Machine-learning estimates, not calculations

When an O–Ge defect pair (Oᵢ–Ge_Al) in 2H-AlN is calculated with estimated HSE06 (remark: shallow levels aren't counted), the (+/-) thermodynamic transition level above the valence band edge is 2.54 eV.
We ran ML-predicted r²SCAN on Co migration by the interstitial mechanism in BN (P63/mmc) (hexagonal, charge 0) and found that its migration barrier is 0.16 eV.
When a W–La defect pair (WAl–LaAl) in theta-Al₂O₃ (C2/m) is calculated with ML-HSE06 (remark: shallow levels aren't counted), the (2+/+) thermodynamic transition level above the valence band edge is 2.77 eV.
When an O–Sn defect pair (Oᵢ–Sn_Zr) in monoclinic O₂Zr (P2₁/c) is calculated with estimated HSE06 (remark: shallow levels aren't counted), the (0/2-) thermodynamic transition level above the valence band edge is 2.44 eV.
We ran ML-HSE06 on a F–C defect pair (FO–CIn) in bixbyite In₂O₃ (Ia3̄) and found that its E_bind (positive if bound) for Fermi level at the host's own trapped hole's level is 0.39 eV.
When Ru migration by the interstitial mechanism in Ge (Fd-3m) (diamond-cubic, charge +4) is calculated with ML-r²SCAN, the migration barrier is 1.1 eV.
We ran estimated HSE06 on a complex of a substitutional vanadium impurity and a substitutional S impurity in diamond cubic Si (Fd3̄m) and found that its E_bind (positive if bound) for S_Si[+] + vanadium_Si[0] -> (S_Si-vanadium_Si)[+] is 1.61 eV.
When a N–Cl defect pair (NC–ClSi) in 4H-CSi is calculated with ML-HSE06, the E_bind (positive if bound) for Cl_Si[-] + N_C[+] -> (Cl_Si-N_C)[0] is 1.98 eV.
We ran estimated HSE06 on a Ba–Al defect pair (BaSi–AlSi) in low quartz (O₂Si) (remark: shallow levels aren't counted) and found that its (-/2-) thermodynamic transition level above the valence band edge is 3.67 eV.
When a Li–Ta defect pair (Liᵢ–Ta_Ca) in fluorite CaF₂ is calculated with ML-HSE06, the E_bind (positive if bound) for Ta_Ca[-] + Liᵢ[+] -> (Ta_Ca-Liᵢ)[0] is 1.2 eV.
When a Si–In defect pair (SiSb–InGa) in zinc-blende GaSb is calculated with surrogate HSE06, the E_bind (positive if bound) for Fermi energy at the conduction band edge is 0.04 eV.
We ran surrogate HSE06 on a Cu–W defect pair (Cuᵢ–W_Hf) in o-HfO₂ (Pca2₁) and found that its E_bind (positive if bound) for W_Hf[-] + Cuᵢ[+] -> (W_Hf-Cuᵢ)[0] is 0.84 eV.